Compound; Method; Remark; Predicted Tauc gap [eV]
amorphous Si62La31Zr7 oxide; ML-r2SCAN with HSE06's shift; "a learned potential made the glass; this method failed a lab check"; 6.16